According to ML-DFT (r2SCAN), the (021) facet of As3N10Sb3 (P1) has an ionization potential (IP) of 5.43 eV.
At the ML-DFT (r2SCAN) level, the (110) facet of Gd9O18ScY2 (Ia-3) shows an ionization potential (IP) of 4.65 eV.
At the ML-DFT (r2SCAN) level, the (100) facet of Ag2GeMgS4 (I-4) shows an ionization potential (IP) of 6.07 eV.
At the ML-DFT (r2SCAN) level, the (100) surface of Be5Ge2Si3N10 (Pna21) shows an ionization potential (IP) of 5.97 eV.